| Crystal | Space group | Theory | Result |
|---|---|---|---|
| Ba2Ga8CoGePt22 | I-4m2 | ML-r2SCAN | Young's modulus 146 GPa |
| Sc2TiPd9 | P4/mmm | ML-r2SCAN | cohesive energy 5.0 eV/atom |
| Hf2ScGa2FePd6 | C2 | ML-r2SCAN | bulk over shear modulus 3.2 |
| Rb2LiAlF6 | R-3m | ML-GW (G0W0 from r2SCAN) | estimated least direct gap with spin-orbit coupling 9.1 eV |
| KGa3F10 | Fm-3m | ML-r2SCAN | hole Frohlich coupling 20 |
| BSF | Pca21 | ML-HSE06+D3 | density 2.3 g/cm³ |
| RbLiU2S5 | I4/mcm | ML-r2SCAN+rVV10 and PBEsol+U | elastic constant (C11) 101 GPa |
| AlAsSb (Sb content 68.75%)/In0.6875Al0.1875Ga0.125As0.125P0.875 on a (001) InP0.875Sb0.125 substrate | - | ML-HSE06 with spin–orbit coupling | estimated second layer's gap 1.3 eV |